Output of a DFT surrogate for known or invented materials (not calculations).

Cu2Si2O5 [P1] by ML-HSE06 => high-frequency dielectric constant 2.85
V2ReP [P63/mmc], (10-11) surface by ML-r²SCAN => E_surf 2.48 J/m^2
CsOH [Cmc21] by ML-HSE06 => high-frequency dielectric constant 2.63
tetragonal Pd4S(110)/cubic BaF2(111) stack by ML-r2SCAN+rVV10 (remark: this method failed a lab check) => W_sep 0.74 J/m^2
Pd3Al on a ZrO2 substrate by ML-r²SCAN (remark: a learned potential made the glass) => work of adhesion Wad for rigid separation 1.27 J/m^2
cubic Ge(111)/cubic PbS(111) interface by ML-r2SCAN+rVV10 with HSE06 band edges => ΔEv (film relative to the substrate) 0.24 eV
AlxGa1−xAs (x = 0.3125)/AlAs heterojunction on GaAs0.9375Sb0.0625(001) by ML-HSE06 with spin–orbit coupling (remark: this method failed a lab check) => ΔEv (first layer relative to the second layer) 0.42 eV
(10-10) ordered GaSe0.5S0.5 surface [P321] by ML-RPBE => RPBE adsorption energy of H 0.34 eV
C13H13NO2 [P2_1] by ML-r2SCAN+rVV10 => effective mass of electrons 6.3 m_0
amorphous Ge0.67Ti0.19Zr0.14 by ML-r²SCAN (remark: a learned potential made the glass) => energy of formation ΔEf -0.22 eV atom⁻¹
CaSnO3/BaxSr1−xTiO3 (x = 0.5) heterojunction on SrTiO3(001) by an ML model of a dielectric-dependent hybrid with spin–orbit coupling (remark: this method failed a lab check) => ΔEc (second layer relative to the first layer) -0.77 eV
Na3BP2 [P2_1/c], Nb_Na center, in the growth that favours it most by ML-r2SCAN with HSE06 band edges (remark: further charges may be stable) => defect formation energy E^f for a mid-gap Fermi level 4.02 eV